Approximate values from a learned model for materials that may not exist (not calculations):

ZrZn on SiGe(110) by ML-r2SCAN with HSE06 band edges (remark: this method failed a lab check) -> E_c − E_F at the interface 0.5 eV
film of ZrBi on ZnO(000-1) by ML-r2SCAN with HSE06 band edges (remark: this method failed a lab check) -> E_c − E_F at the interface -0.1 eV
film of NbRh on CdSe(10-10) by ML-r2SCAN with HSE06 band edges (remark: this method failed a lab check) -> E_c − E_F at the interface -0.1 eV
film of TiSb₂ on Ge(100) by ML-r2SCAN with HSE06 band edges (remark: this method failed a lab check) -> E_c − E_F at the interface 0.5 eV
film of PtAl₂ on AlGaN₂(10-10) by ML-r2SCAN with HSE06 band edges (remark: this method failed a lab check) -> E_c − E_F at the interface 1.9 eV
YB2 on AlSb(001) by ML-r2SCAN with HSE06 band edges (remark: this method failed a lab check) -> E_c − E_F at the interface 0.8 eV
YGa on AlP(001) by ML-r2SCAN with HSE06 band edges (remark: this method failed a lab check) -> E_c − E_F at the interface 0.3 eV
RhPb2 on 3C-SiC(001) by ML-r2SCAN with HSE06 band edges (remark: this method failed a lab check) -> E_c − E_F at the interface 0.7 eV
film of WN on BeTe(110) by ML-r2SCAN with HSE06 band edges (remark: this method failed a lab check) -> E_c − E_F at the interface 1.8 eV
film of VN on 4H-SiC(0001) by ML-r2SCAN with HSE06 band edges (remark: this method failed a lab check) -> E_c − E_F at the interface 1.9 eV
film of Ca₅Au₃ on Ge(110) by ML-r2SCAN with HSE06 band edges (remark: this method failed a lab check) -> E_c − E_F at the interface 0.6 eV
film of PdAs₂ on AlN(10-10) by ML-r2SCAN with HSE06 band edges (remark: this method failed a lab check) -> E_c − E_F at the interface 2.8 eV